Estimates for ideal, clean interfaces

At the ML-predicted r²SCAN+rVV10 level, a Pm-3m ScRh3 (110)/P2_13 RuGe (110) stack (remark: this method failed a lab check: work of separation) shows a work of separation of 4.05 J/m².
According to ML-predicted r²SCAN+rVV10, a R-3m Bi (01-12)/Pm-3m VTc (100) stack has a work of separation of 3.05 J/m².
According to ML-predicted r²SCAN+rVV10, Mg(0001) on PbF2(111) (fluorite structure) (remark: this method failed a lab check: a work of adhesion's change between two substrates) has a work of separation of 0.75 J/m².
At the ML-predicted r²SCAN+rVV10 level, Tl(0001) on LaScO3(100) (orthorhombic perovskite structure) (remark: this method failed a lab check: a work of adhesion's change between two substrates) shows a work of separation of 0.63 J/m².
According to ML-predicted r²SCAN+rVV10, a P6_3/mmc PdTe (10-10)/P6_3/mmc Be (10-11) stack has a work of separation of 1.72 J/m².
According to ML-predicted r²SCAN+rVV10, an I-42d CuAlSe2 (110)/I4_1/a SrMoO4 (112) stack has a work of separation of 0.61 J/m².
At the ML-predicted r²SCAN+rVV10 level, a C2/m NbSb2 (001)/P-6m2 LiPd (10-10) stack shows a work of separation of 2.71 J/m².
According to ML-predicted r²SCAN+rVV10, I4/mcm Ta2Ni(101) on Pnma ZrPtGe(100) has a work of separation of 4.1 J/m².
At the ML-predicted r²SCAN+rVV10 level, a P-3m1 HfTe2 (0001)/I4/mmm Y2BiO2 (101) stack shows a work of separation of 0.78 J/m².
At the ML-predicted r²SCAN+rVV10 level, a Pbca ZnSb (010)/Imma MgB7 (010) stack shows a work of separation of 2.33 J/m².
At the ML-predicted r²SCAN+rVV10 level, a Cmmm Ta5B6 (111)/I4_1/amd Mo2N (001) stack shows a work of separation of 3.75 J/m².
According to ML-predicted r²SCAN+rVV10, a R-3 CaPtF6 (01-12)/I4_1/amd Mg2NF (101) stack has a work of separation of 1.05 J/m².